# Neural-network predictions for possibly hypothetical materials

[ML-DFT-r2SCAN] Co4 Ga1 Ge1 Mn2 (R-3m): estimated energy band gap = 0.00 eV
[ML-r2SCAN+rVV10] Mn2 Rh1 Ti3 (P4mm): estimated energy band gap = 0.00 eV